Estimated by a model fitted to DFT

monoclinic ZrO2, nearest-neighbor pair of an I_O substitution and germanium replacing a zirconium atom
functional: ML-HSE06
remark: shallow levels aren't counted
+5/+3 thermodynamic level (from VBM): 0.18 eV

4H-SiC, nearest-neighbour configuration of interstitial Na and substitutional Cl on the C site
functional: ML-estimated HSE06
remark: shallow levels aren't counted
0/-1 ionization level above the VBM: 3.13 eV

monoclinic HfO2, Be_i defect paired with Sc occupying one Hf site at nearest-neighbour distance
functional: ML-estimated HSE06
remark: shallow levels aren't counted
energy of the +1/-1 transition above the valence band top: 4.66 eV